Task: estimate the ML-r2SCAN meta-GGA result for a dilute Sr solute in Mo (Im-3m).
Answer: impurity solution energy relative to its pure element 4.84 eV

Q: What does ML-r2SCAN meta-GGA give for selenium dissolved at low concentration in Sn (I41/amd)?
A: The impurity solution energy relative to its pure element is -0.20 eV.